ML-r2SCAN+rVV10 with HSE06 band edges gives NiAl(110) on top of YPO4(100) an electron barrier of 3.42 eV.
ML-r2SCAN+rVV10 with HSE06 band edges predicts that Pt3Sn(111) on top of KTaO3(110) has an electron barrier of 0.02 eV.
ML-r2SCAN+rVV10 with HSE06 band edges gives Pd(001) on top of GaN(11−20) an electron barrier of 1.63 eV.
ML-r2SCAN+rVV10 with HSE06 band edges gives Rh(001) on top of Li3PO4(110) an electron barrier of 4.75 eV.